Estimates for ideal, clean interfaces

Formula; Method; Remark; Work of separation per unit area [J/m2]
cubic CuS2(110)/cubic SrZrO3(110) interface; surrogate r2SCAN+rVV10; this method failed a lab check: work of separation; 1.33
Pnma TiSi(210) on R-3m PdCoO2(01-15); surrogate r2SCAN+rVV10; -; 3.16
monoclinic Ni3Sn4(100)/rhombohedral KYS2(0001) interface; surrogate r2SCAN+rVV10; this method failed a lab check: work of separation; 0.34
cubic LaMg3(111)/cubic V3Ge(110) interface; surrogate r2SCAN+rVV10; -; 2.87